a-ZnInAlOx (Zn:In:Al = 51:30:19) was studied in ML-r2SCAN (remark: a learned potential made the glass), where its static relative permittivity equals 13.

cubic Tm4RbK3S8 (space group P23) was studied in ML-r2SCAN, where its ε_inf equals 4.6.

Within ML-r2SCAN, Ni alloyed with In (T = 700 K) is found to have a segregation free energy at grain boundaries (ΔF_seg) of -0.7 eV.

Within ML-r2SCAN+rVV10, a-La-Zr-O-N (cation ratio La:Zr = 80:20, N/(N+O) = 0.06) (remark: a learned potential made the glass) is found to have a density (d) of 6.1 g/cm^3.

rhombohedral Mg3ErB8 (space group R3m) was studied in ML-r2SCAN, where its heat of formation equals -0.3 eV atom⁻¹.

The (02-21) surface of Sr2Rh3Cu (space group R-3m) was studied in ML-r2SCAN, where its WF equals 3.0 eV.

Within ML-r2SCAN, the (001) face of orthorhombic CsAs2Se3 (space group Pnma) is found to have an ionization energy of 4.6 eV.

Sc12Co6In (space group Im-3) was studied in ML-r2SCAN, where its plasma frequency ωp equals 1.5 eV.

tetragonal Mg2Ca2GeN4 (space group I-4) was studied in ML-r2SCAN, where its effective mass of a hole (m*h) equals 1.8 m0.

Within ML-r2SCAN, tetragonal Cu6Sc8ZrCe9N10 (space group I4/mmm) is found to have a plasma frequency ωp of 2.0 eV.

Within ML-r2SCAN+rVV10, a film of nickel monoaluminide (110) on aluminum phosphate (10−12) (remark: this method failed a lab check) is found to have an ideal work of separation of 0.5 J/m2.

Within ML-r2SCAN+rVV10 with HSE06 band edges, ML tin diselenide on an indium(001) electrode (remark: this method failed a lab check) is found to have a φBn of 0.0 eV.